Compound & Symmetry & Functional & Interband ε2 at 1.25 eV \\
\hline
orthorhombic HfGeSi & Imma, orthorhombic & ML-r²SCAN & 28.1 \\